Estimates for ideal, clean interfaces

According to surrogate r²SCAN+rVV10, LiGa(111)/CaTe(100) (remark: this method failed a lab check: work of separation) has a W_sep of 0.43 J/m2. At the surrogate r²SCAN+rVV10 level, Pd(100)/La4Ti3O12(0001) (remark: this method failed a lab check: work of separation) shows a W_sep of 1.17 J/m2. According to surrogate r²SCAN+rVV10, Fd-3m YNi2(100) on Pm-3m LuPd(110) has a W_sep of 2.91 J/m2. According to surrogate r²SCAN+rVV10, δ-NbN(100)/Nb4AlC3(0001) has a W_sep of 3.05 J/m2. At the surrogate r²SCAN+rVV10 level, Ti2AlC(0001)/BaBiO3(001) (remark: this method failed a lab check: work of separation) shows a W_sep of 5.1 J/m2. According to surrogate r²SCAN+rVV10, Pmmn Ag3Sn(001) on Pmn21 Cu2HgSiS4(110) (remark: this method failed a lab check: work of separation) has a W_sep of 0.74 J/m2. According to surrogate r²SCAN+rVV10, FeSn(0001)/PdCu3(110) has a W_sep of 3.02 J/m2. At the surrogate r²SCAN+rVV10 level, Ni3Sn4(001)/Ba3P4(110) (remark: this method failed a lab check: work of separation) shows a W_sep of 1.07 J/m2. According to surrogate r²SCAN+rVV10, YSe(100)/Mo2N(100) has a W_sep of 1.66 J/m2. According to surrogate r²SCAN+rVV10, Pd5B2(100)/Nb2O5(100) (remark: this method failed a lab check: work of separation) has a W_sep of 1.86 J/m2. According to surrogate r²SCAN+rVV10, HfGeTe4(010)/GaP(100) has a W_sep of 0.3 J/m2. At the surrogate r²SCAN+rVV10 level, CuAu(101) bonded to LaB6(111) (remark: this method has passed no lab check, and failed one on pairs that react) shows a W_sep of 1.65 J/m2. At the surrogate r²SCAN+rVV10 level, Ag(001) bonded to NaTaO3(001) (remark: this method failed a lab check: a work of adhesion's change between two substrates) shows a W_sep of 0.65 J/m2. According to surrogate r²SCAN+rVV10, AuZn(100)/Gd2BiO2(001) has a W_sep of 2.51 J/m2. According to surrogate r²SCAN+rVV10, Sc3InN(100)/ZrSe2(0001) (remark: this method failed a lab check: work of separation) has a W_sep of 1.49 J/m2. At the surrogate r²SCAN+rVV10 level, Ta(110) bonded to WO2(111) (remark: this method has passed no lab check, and failed one on pairs that react) shows a W_sep of 3.42 J/m2.